These calculated values have been blurred a little, so none is exact.

If you need the binding energy E$_b$ (isolated defects minus complex) for C$_\text{O}$ (q = -2) + Y$_\text{Zr}$ (q = -1) → (C$_\text{O}$-Y$_\text{Zr}$) (q = -3) for Y$_\text{Zr}$–C$_\text{O}$ in HZO (Pc, atomically ordered alloy), approximate PBE0 gives about -0.9 eV.
Method: approximate HSE06 + SOC; property: E$_c$(second layer) - E$_c$(first layer); structure: InAs/In0.5Ga0.5As on InAs0.5625P0.4375(110); value: -0.12 eV.
The approximate r2SCAN (−1/−2) charge transition level above the VBM for Ga on Sn's site next to In on Sn's site in rutile SnO2 (P42/mnm) is about 0.85 eV.
Applied to migration of the Ti$_\text{Ru}$–v$_\text{Ru}$ pair in ruthenium, approximate r2SCAN gives the highest transition state energy for dopant hopping as 0.8 eV.
Using approximate HSE06, we find that the metastable (0/−1) charge transition level below the CBM for C on O's site next to Ta on Zr's site in monoclinic ZrO2 (P21/c) is 2.89 eV.
For the Al$_2$O$_3$ (01-12) [R-3c]/SiO$_2$ (01-11) [P3$_2$21] heterointerface, the approximate r²SCAN+rVV10 with HSE06 band edges E$_c$(film) - E$_c$(substrate) is about 1.05 eV.
Approximate r2SCAN | O$_\text{i}$–H$_\text{i}$ in beta-gallium oxide | binding energy E$_b$ (isolated defects minus complex) for H$_\text{i}$ (q = +1) + O$_\text{i}$ (q = 0) → (H$_\text{i}$-O$_\text{i}$) (q = +1) | about 0.35 eV
